{"compound": "amorphous silicon lanthanum oxynitride (La/(Si+La) = 0.2, N/(N+O) = 0.37)", "method": "ML-r²SCAN+rVV10", "remark": "a learned potential made the glass", "density ρ [g cm⁻³]": 3.61}
{"compound": "a-Si₀.₅₉Y₀.₄₁O₁.₇₉", "method": "ML-r²SCAN+rVV10", "remark": "a learned potential made the glass", "density ρ [g cm⁻³]": 3.63}
{"compound": "amorphous Si73Co15Al9Cu3 oxide", "method": "ML-r²SCAN+rVV10", "remark": "a learned potential made the glass", "density ρ [g cm⁻³]": 2.58}
{"compound": "Ga₀.₆₅As₀.₃₅ amorphous alloy", "method": "ML-r²SCAN+rVV10", "remark": "a learned potential made the glass", "density ρ [g cm⁻³]": 5.36}
{"compound": "Co₀.₆₂Hf₀.₁₆Nb₀.₁₆Ge₀.₀₆ amorphous alloy", "method": "ML-DFT-r2SCAN", "remark": "a learned potential made the glass", "density ρ [g cm⁻³]": 10.28}
{"compound": "a-Si₀.₄₇La₀.₃₈Al₀.₁₅O₁.₇₃", "method": "ML-r²SCAN+rVV10", "remark": "a learned potential made the glass", "density ρ [g cm⁻³]": 4.22}
{"compound": "a-Sn₀.₅₂In₀.₃₉Ga₀.₀₉Ox", "method": "ML-r²SCAN+rVV10", "remark": "a learned potential made the glass", "density ρ [g cm⁻³]": 6.62}
{"compound": "a-S₀.₈₅Te₀.₁₁As₀.₀₄", "method": "ML-r²SCAN+rVV10", "remark": "a learned potential made the glass", "density ρ [g cm⁻³]": 2.61}
{"compound": "a-S₀.₆₇Ge₀.₁₈Se₀.₀₉Si₀.₀₆", "method": "ML-r²SCAN+rVV10", "remark": "a learned potential made the glass", "density ρ [g cm⁻³]": 2.53}
{"compound": "a-Sn₀.₇₈Ta₀.₂₂O₂.₁₁", "method": "ML-r²SCAN+rVV10", "remark": "a learned potential made the glass", "density ρ [g cm⁻³]": 6.89}
{"compound": "a-Si₀.₃₇Al₀.₃₇Mg₀.₁₄Sn₀.₁₂O₁.₆₇", "method": "ML-r²SCAN+rVV10", "remark": "a learned potential made the glass", "density ρ [g cm⁻³]": 3.30}
{"compound": "a-Nb₀.₆₉Al₀.₃₁O₂.₁₉", "method": "ML-r²SCAN+rVV10", "remark": "a learned potential made the glass", "density ρ [g cm⁻³]": 4.04}
{"compound": "amorphous La42Lu21Hf20Al17 oxide", "method": "ML-r²SCAN+rVV10", "remark": "a learned potential made the glass", "density ρ [g cm⁻³]": 7.06}
{"compound": "a-W₀.₆₈Na₀.₃₂O₂.₂", "method": "ML-r²SCAN+rVV10", "remark": "a learned potential made the glass", "density ρ [g cm⁻³]": 5.26}
{"compound": "amorphous Hf73Pb23In4 oxide", "method": "ML-r²SCAN+rVV10", "remark": "a learned potential made the glass", "density ρ [g cm⁻³]": 9.03}
{"compound": "a-Te₀.₅Se₀.₂₃Ge₀.₁₅As₀.₁₂", "method": "ML-r²SCAN+rVV10", "remark": "a learned potential made the glass", "density ρ [g cm⁻³]": 5.07}
{"compound": "amorphous silicon lanthanum zirconium oxynitride (La/(Si+La+Zr) = 0.3, Zr/(Si+La+Zr) = 0.12, N/(N+O) = 0.59)", "method": "ML-r²SCAN+rVV10", "remark": "a learned potential made the glass", "density ρ [g cm⁻³]": 4.55}
{"compound": "a-S₀.₄₇Sb₀.₂₃Ta₀.₁₇P₀.₁₃", "method": "ML-r²SCAN+rVV10", "remark": "a learned potential made the glass", "density ρ [g cm⁻³]": 4.95}
{"compound": "a-B₀.₄₄Te₀.₂₉Bi₀.₂₇O₁.₆₅", "method": "ML-r²SCAN+rVV10", "remark": "a learned potential made the glass", "density ρ [g cm⁻³]": 5.57}
{"compound": "a-Se₀.₈₅S₀.₀₉In₀.₀₆", "method": "ML-r²SCAN+rVV10", "remark": "a learned potential made the glass", "density ρ [g cm⁻³]": 4.21}
{"compound": "amorphous tin silicon oxynitride (Si/(Sn+Si) = 0.5, N/(N+O) = 0.39)", "method": "ML-r²SCAN+rVV10", "remark": "a learned potential made the glass", "density ρ [g cm⁻³]": 4.72}
{"compound": "a-Y₀.₄₁Al₀.₂₃La₀.₁₈Hf₀.₁₈O₁.₅₉", "method": "ML-r²SCAN+rVV10", "remark": "a learned potential made the glass", "density ρ [g cm⁻³]": 5.84}
{"compound": "a-Sn₀.₄Nb₀.₃₅Al₀.₂₅O₂.₀₅", "method": "ML-r²SCAN+rVV10", "remark": "a learned potential made the glass", "density ρ [g cm⁻³]": 5.16}
{"compound": "Nb₀.₅₆Ni₀.₄₄ amorphous alloy", "method": "ML-DFT-r2SCAN", "remark": "a learned potential made the glass", "density ρ [g cm⁻³]": 8.70}